crystal & symmetry & case & theory & remark & (0/+1) defect level above the top of the valence band [eV] \\
\hline
CdCu2S3SeSi & Cm & Co atom occupying a Cu lattice site & ML-HSE06 & further charges may be stable & 1.2 \\
copper aluminium diselenide & I-42d & Mg atom occupying a Cu lattice site & ML-HSE06 & further charges may be stable & 2.3 \\
As4GaIn3Se16 & I-4 & As self-interstitial & ML-r2SCAN+rVV10 with HSE06 band edges & further charges may be stable & 1.1 \\
BaLi4Te3 & P4/mmm & Pt atom occupying a Li lattice site & ML-r2SCAN with HSE06 band edges & further charges may be stable & 0.8 \\
Cr2MgSe4 & Fd-3m & interstitial H & ML-r2SCAN with HSE06 band edges & further charges may be stable & 1.1 \\
KNdF4 & Pnma & interstitial O & ML-r2SCAN with HSE06 band edges & further charges may be stable; 4f levels left out & 2.1 \\
barium zinc oxide & P3_121 & Gd atom occupying a Zn lattice site & ML-r2SCAN with HSE06 band edges & further charges may be stable; 4f levels left out & 3.9 \\
O5PdSe2 & C2/c & interstitial Ir & ML-HSE06 & further charges may be stable & 1.3 \\
CuLuO8W2 & P2/c & O self-interstitial & ML-r2SCAN with HSE06 band edges & further charges may be stable & 0.3 \\
BN & P63/mmc & Si on B's site & ML-DD-RSH-CAM & further charges may be stable & 3.7 \\
titanium trisulphide & P2_1/m & F atom occupying a S lattice site & ML-DD-RSH-CAM & further charges may be stable & 1.0 \\
N6Si2Sr5 & P2_12_12_1 & N self-interstitial & ML-HSE06 & further charges may be stable & 0.9 \\